Estimates, from a fitted model

For each compound: ML-estimated Debye temperature [kelvin]; ML-estimated bulk modulus [GPa]; ML-estimated heat of formation [eV/atom]; ML-estimated thermal conductivity λ [W/(m K)]
SrSm2Te4, 181 39.7 -1.72 1.13
CuLi2, 277 28.4 -0.01 91
Y3Mg2, 268 43.0 -0.12 11.0
RbAs2P2H6C2O10, 274 18.0 -1.37 1.01
europium hafnate, 437 180 -3.71 2.76
SrBi2, 148 40.4 -0.67 11.0
NiGe4, 339 103 -0.11 30.1
BaCo2Ge9, 318 84 -0.24 10.4